Estimated by a model fitted to DFT

## 2H-WSe<sub>2</sub>, V<sub>W</sub>-Cr<sub>i</sub> pair
estimated hybrid DFT (HSE06) results
pairing energy (V<sub>W</sub>′ + Cr<sub>i</sub><sup>••</sup> -> (V<sub>W</sub>–Cr<sub>i</sub>)<sup>•</sup>, positive means attraction): 1.95 eV

## GaN, S<sub>N</sub>-Ni<sub>i</sub> pair
surrogate hybrid DFT (HSE06) results
remark: shallow levels aren't counted
(+2/+1) charge transition level above the VBM: 1.21 eV